Output of a DFT surrogate (not calculations)

Calculations on trigonal magnesium mercury nickel fluoride (MgHgNiF6) (space group P-31c, No. 163) with ML-r2SCAN+U yield a hole effective mass of 6.5 m0.
Calculations on the (0001) surface plane of rhombohedral nickel selenide (space group R-3m, No. 166) with an ML model of the study of adsorption in HSE06+D4 (starting from r2SCAN's structures) yield a S adsorption energy (HSE06+D4) of 1.07 eV.
With ML-r2SCAN with hybrid band edges, we obtain for an a-Be0.6Nd0.4O1.2/GaN stack (remark: a learned potential made the glass; this method failed a lab check; 4f levels left out) a CBO (Be0.6Nd0.4O1.2 − GaN) of 1.93 eV.
Calculations on non-crystalline Ga0.13Si0.08Te0.31Se0.48 with ML-r2SCAN+D3 (remark: a learned potential made the glass) yield an energy of formation per atom of -0.23 eV/atom.
With ML-r2SCAN meta-GGA, we obtain for Ti3Fe (space group P63/mmc) an orientation-averaged linear expansion coefficient α(300 K) of 8.4 ×10⁻⁶ K⁻¹.
Calculations on tetragonal magnesium cadmium telluride (MgCdTe2) (space group P-4m2, No. 115) with ML-r2SCAN+rVV10 yield an orientation-averaged linear expansion coefficient α(300 K) of 4.8 ×10⁻⁶ K⁻¹.
Calculations on tetragonal Np3Be5Si5Bi2H5 (space group P-42m, No. 111) with ML-r2SCAN meta-GGA yield a K_0 of 71 GPa.
With ML-r2SCAN with hybrid band edges, we obtain for an a-Hf0.7Ga0.3O1.85/Si stack (remark: a learned potential made the glass; this method failed a lab check) a CBO (Hf0.7Ga0.3O1.85 − Si) of 1.18 eV.